These calculated values have been blurred a little, so none is exact.

Method: approximate r²SCAN+rVV10 with HSE06 band edges; property: valence band discontinuity ΔE_v (positive if higher in SiH); structure: 1L-molybdenum diselenide/1L-SiH (remark: this method failed a lab check: barrier for holes); value: 0.4 eV.
Property: dopant energy in bulk In0.5Ga0.5P relative to bulk GaAs; system: Si in place of Ga or In at the interface of In0.5Ga0.5P on GaAs(001) (1.56×10¹⁴ per cm²); approximate r2SCAN value: about -0.23 eV.
In the approximate PBE0 description of the Va(In)-H(i) associate in monoclinic Ga1 In1 O4 Zn1 (#10, modeled as an ordered alloy) (remark: v_In–H_i(+2) can rearrange into a lower defect; the host may rearrange around v_In–H_i(+2); the host may rearrange around v_In–H_i(+1)), the E(+/2+) - E_VBM is about 0.94 eV.
Approximate r2SCAN unrelaxed W_ad for the amorphous hafnium silicate–crystalline platinum interface, interfacial oxygen 7 nm⁻² (remark: a learned potential made the glass): 0.5 J/m^2.
The value we adopt for the approximate r²SCAN+rVV10 with HSE06 band edges conduction band discontinuity ΔE_c (positive if higher in ScPtSb) of a ScPtSb(110)/arsenic triselenide (010) heterostructure is 0.4 eV.
Modelling a CuZn(110) coating on SnO2-terminated barium stannate (001) (remark: this method failed a lab check: a work of adhesion's change between two substrates) with approximate r²SCAN+rVV10, one finds that the W_sep is about 1.3 J/m^2.
The approximate r²SCAN+rVV10 W_sep for Nb3Si2(100)/palladium disulfide (001) (remark: this method failed a lab check: work of separation) is about 2.74 J/m^2.
For Pb_Ge or Pb_Si at the Ge/Si0.25Ge0.75(001) heterointerface (2D concentration of 1.59×10¹⁴ atoms per cm²) (remark: the alloy is an ordered stand-in), the approximate r2SCAN impurity energy at the interface relative to the Ge interior is -0.06 eV.
According to approximate r²SCAN (Ansatz, unrelaxed), the change in electron Schottky barrier height for B for Si in plane 3 (site 1, with 4 Si as neighbours) at a contact of amorphous Ti0.33Si0.67 on Si, sample 4 equals about 0.68 eV.
The approximate r²SCAN+rVV10 number for the work per unit area to rigidly separate the interface of 1L-MoSSe (S side down) on a nickel ditelluride electrode is 0.82 J/m^2.
Approximate HSE06 predicts the pairing energy (E_F at midgap, positive means attraction) for B on Si's site next to Sn on Ge's site in zinc-blende SiGe (F-43m, an ordered alloy) (remark: B_Si–Sn_Ge(-1) can rearrange into a lower defect; B_Si(-1) can rearrange into a lower defect; Sn_Ge(0) can rearrange into a lower defect) to be about 0.37 eV.
For the P(Si)-Sn(Si) associate in alpha-quartz SiO2 (#154), the approximate HSE06 pairing energy (neutral defects, positive means attraction) is about 1.42 eV.
The predicted E(3−/−) - E_VBM for the Ba(Hf)-F(i) associate in monoclinic HfO2 (remark: Ba_Hf–F_i can rearrange into a lower defect), using approximate PBE0, is 3.1 eV.
